Approximate values from a learned model for materials that may not exist (not calculations):

1. CuIn2S4 [I-4]: ML-r2SCAN+D4 compression modulus 40.2 GPa
2. a-Ga2O3-Al2O3-SnO2-SiO2 (27.2 mol% Ga2O3, 25 mol% SiO2 and 19.9 mol% Al2O3, balance SnO2): ML-r2SCAN+rVV10 (remark: a learned potential made the glass) elastic modulus (E) 117 GPa
3. ZrNI bilayer (space group No. 59): ML-r2SCAN+rVV10 (remark: this method failed a lab check) separation work 0.261 J/m²
4. film of amorphous Nd0.7Al0.3O1.5 on InGaAs2: ML-r2SCAN with hybrid band edges (remark: a learned potential made the glass; this method failed a lab check; 4f levels left out) conduction band offset (Nd0.7Al0.3O1.5 relative to InGaAs2) 2.80 eV